Estimated by a model fitted to DFT

| compound | functional | work per unit area to separate the interface into two free surfaces [J m⁻²] |
|---|---|---|
| P-3m1 Co2AlSi2(11-20) on P63/mmc Tb(10-11) | ML-estimated r2SCAN+rVV10 | 3.13 |
| R-3m LiRhO2(10-14) on I-42m Cu2CdSiTe4(001) | ML-estimated r2SCAN+rVV10 | 0.91 |